Output of a DFT surrogate for real and hypothetical materials (not simulated directly).

compound & symmetry & case & theory & remark & result \\
\hline
OPrSiZn & No. 129 & - & ML-r²SCAN & 4f moments left out & net spin moment 0.000 Bohr magnetons per atom \\
CdMg2SSe2 & No. 36 & - & ML-r²SCAN & - & largest shear component of the piezoelectric strain tensor 13.9 pC/N \\
Zr-Sn compound Zr3Sn & No. 223 & - & ML-r²SCAN & - & vibrational Helmholtz energy A_vib at 1000 K -453 meV per atom \\
BaCaRuO4 & I4mm & - & ML-r²SCAN & - & ratio of absorption cross-section to particle volume for a small sphere suspended in water at wavelengths of 400 to 700 nm 6.15 μm²/μm³ \\
rhenium iron phosphide (Re3Fe2P) & No. 213 & - & ML-r²SCAN & - & volume 13.1 Å3/atom \\
Co-Ni-Ga compound CoNi6Ga & No. 123 & - & ML-OFR2 & - & E(lowest non-FM order) − E(FM) 28 meV per magnetic atom \\
lead lanthanum oxide (PbLa2O4) & No. 227 & temperature: 300 K & ML-r²SCAN & - & κ-weighted median phonon speed 1.88 km s⁻¹ \\
GeTe2Zn & No. 156 & - & ML-r2SCAN+rVV10 & - & Young's modulus 62 GPa \\
ordered Ba0.8Sr0.2S & No. 166 & - & ML-r2SCAN+rVV10 & - & predicted ∂Eg/∂(ln V) 1.80 eV \\
vanadium chromium germanide (VCrGe2) & No. 55 & - & ML-r²SCAN & - & D(EF) 0.420 per eV per atom \\
La-Co-Al compound LaCoAl & No. 166 & - & ML-r²SCAN & - & paramagnetic Curie temperature θp 112 K \\
thorium boride (ThB12) & No. 225 & - & ML-r²SCAN & - & reflectance (λ = 650 nm) 28.6 % \\
AsCe2Se2Y & No. 139 & - & ML-r2SCAN+rVV10 & - & density of states at the Fermi level 0.550 per eV per atom \\
Sc-Cu compound ScCu3 & No. 221 & - & ML-r²SCAN & - & net spin moment 0.000 Bohr magnetons per atom \\
C9H14GdN3O10 & P-1 & - & ML-r2SCAN+rVV10 & - & T_MFA 1.68 K \\
Sr8Ta4Sb3N9 & C2/c & - & ML-r²SCAN & - & density ρ 5.82 g/cc \\